ZrC(100)–ZrSe₂ monolayer interface by ML-r2SCAN+rVV10 → unrelaxed work of adhesion 0.80 J m-2
NbSe₂–MoSSe monolayer (S side down) interface by ML-r2SCAN+rVV10 → unrelaxed work of adhesion 0.31 J m-2
NiSi₂(110)–ZrNCl monolayer interface by ML-r2SCAN+rVV10 → unrelaxed work of adhesion 0.28 J m-2
Rh(100)–ZrS₂ monolayer interface by ML-r2SCAN+rVV10 → unrelaxed work of adhesion 2.31 J m-2